Estimates, from a fitted model

# ML-estimated volume per atom [Å³]; ML-estimated highest optical phonon frequency [THz]
KAg₃(RhO₃)₂ (No. 12) is 14.08, 19
Ge₂PN₃O₂ is 12.58, 35
Br₂O₃F₆ is 15.48, 28
Cr₂Ga₄Fe₁₇Si₆ (chromium gallium iron silicide) is 12.12, 12
Gd₂In₄Pd₃S₁₂ (gadolinium indium palladium sulfide) is 20.8, 11
Sc5As4 is 20.0, 9.0
Sr₂HoSbO₆ (No. 225) is 14.03, 23
CsFH6S6Te is 19.13, 63